| crystal | method | remark | hole barrier from the first layer into the second [eV] |
|---|---|---|---|
| In0.25Ga0.75As0.8125P0.1875–GaAs0.8125P0.1875 heterointerface grown on GaP(001) | ML-HSE06 + SOC | this method failed a lab check | 0.12 |